According to ML-r2SCAN+rVV10, Au2 B1 Ga1 S10 Y4 in P-1 has an energy offset between the first and second valence bands of 0.030 eV.